Machine-learning estimates, not calculations

At the ML-predicted r²SCAN+rVV10 level, Ru(0001) on MoB(110) (α-MoB type) (remark: this method has passed no lab check, and failed one on pairs that react) shows a work of separation of 4.7 J m⁻².
According to ML-predicted r²SCAN+rVV10, α-Ga(111) deposited on rhombohedral RbTmO₂(0001) (remark: this method failed a lab check: work of separation) has a work of separation of 0.43 J m⁻².